# Surrogate-model predictions for possibly hypothetical materials (not simulated directly)

1. ZrIr3 contact to BAs(110): ML-r²SCAN with HSE06 band edges (remark: this method failed a lab check) electron barrier 1.4 eV
2. Pt2Si contact to 4H-SiC(000-1): ML-r²SCAN with HSE06 band edges (remark: this method failed a lab check) electron barrier 1.2 eV